Properties predicted by machine learning.

With ML-r2SCAN with HSE06 band edges, we obtain for Li on Be's site in Be2Si2As3P (C2) (remark: further charges may be stable) a (0/-1) defect level above the top of the valence band of 0.05 eV. With ML-r2SCAN, we obtain for a crystalline Mo₃Ta/a-Al₂O₃ stack (remark: a learned potential made the glass; this method failed a lab check) an effective work function of the metal on the dielectric of 4.19 eV. Calculations on AsP₂Br₂ClO₃ (R3) with ML-r2SCAN+rVV10 yield an effective mass of electrons of 2.58 m_e. Calculations on I-42m Cu2ZnSiTe4(110) on Fm-3m CoSi2(111) with ML-r2SCAN+rVV10 (remark: this method failed a lab check) yield an interface separation energy of 1.19 J/m2. With ML-r2SCAN, we obtain for Y4Mg6V3Zn24Ga2 (Cm) an E_f of -0.24 eV per atom. With ML-r2SCAN+rVV10, we obtain for melt-quenched amorphous Zn₀.₇₅Zr₀.₁₄Ta₀.₁₁Ox (remark: a learned potential made the glass) a mass per unit volume of 6.07 g/cm3. With ML-r2SCAN, we obtain for melt-quenched amorphous silicon titanium magnesium oxynitride (Si₀.₆₂Ti₀.₂₆Mg₀.₁₂O₁.₀₂N₀.₅₇₄) (remark: a learned potential made the glass) a ΔEf of -2.22 eV per atom. With ML-r2SCAN, we obtain for the AlP(110)/Y₃Au₂ interface an interfacial energy per unit area (γ_int) of -0.57 J/m2. Calculations on a S-for-F substitution in magnesium fluoride (P4₂/mnm) with ML-r2SCAN with HSE06 band edges (remark: further charges may be stable) yield a (0/-1) defect level above the top of the valence band of 5.78 eV. With ML-r2SCAN+U, we obtain for Lu2VMnO6 (R3) (at 300 K) an isotopically pure lattice thermal conductivity of 5.6 W/m-K. With ML-r2SCAN, we obtain for the magnesium molybdenum iodide Mg₃MoI₈ (P6₃mc) an ε∞ (r2SCAN) of 4.35. With ML-r2SCAN with hybrid band edges, we obtain for the a-Al₀.₉Hf₀.₁O₁.₁₃N₀.₂₈/GaN insulator-semiconductor interface (remark: a learned potential made the glass; this method failed a lab check) a conduction band offset (insulator relative to the semiconductor) of 2.11 eV.